Machine-learning estimates, not calculations

{"compound": "CaF2", "space_group": "Fm-3m", "system": "Ga in interstitial configuration in charge state +3, fluorite-type", "method": "ML-estimated HSE06", "migration enthalpy [eV]": 2.04}
{"compound": "3C-SiC", "system": "vacancy-mediated Ti_Si (V_Si partner) [-1]", "method": "ML-estimated r2SCAN", "migration barrier [eV]": 4.2}
{"compound": "α-Al2O3", "system": "-1 state of vacancy-assisted Nb on Al sites (with V_Al)", "method": "ML-estimated r2SCAN", "migration barrier [eV]": 2.78}
{"compound": "MoS2", "system": "interstitial O atoms [-2], bulk 2H", "method": "surrogate r2SCAN", "migration energy [eV]": 1.41}